Using Ba₆ClPS₅? Its ML-estimated band gap is 2.32 electronvolts.
Properties of Mg₉Al₈S₂₁
ML-estimated minimum direct gap: 3.87 eV
RT ML-estimated thermal conductivity of Cu₃NbS₃.₈₁Se₀.₁₉: 3.85 W/(m K)
Meanwhile, the ML-estimated static dielectric constant of RbTiSbPb₂O₈ is 47.
As a reference point, Cs₄CdI₆ has an ML-estimated energy gap of 4.34 eV.
The ML-estimated shear modulus of ordered Al₀.₅In₀.₅Cu is 55 GPa (room temperature).
The ML-estimated band gap of Cs₃Rb₃ZnS₄, for what it's worth, is 3.41 electron volts.
> what's the room-temperature ML-estimated lattice constant a of tetragonal LuSi₄Ru₄ (#86)?
8.8 angstroms